Formula; Symmetry; System; Method; Result
monoclinic Ag2Al2SeTe3; C2; paired Ag-on-Al and Al-on-Ag antisites, charge: 0; ML-DFT-r2SCAN; energy to exchange two nearby atoms 1.4 eV
Hf9PdPtAu4; P-4m2; -; ML-DFT-r2SCAN; predicted band gap 0.0 eV
P42/mnm GeO2(110) on I213 Hg3S2Cl2(100); -; -; ML-r2SCAN+rVV10 with HSE06 band edges; valence offset (film less substrate) -1.0 eV
trigonal LiCu5Al6Te12; P-31m; -; ML-DFT-r2SCAN; shear modulus 22 GPa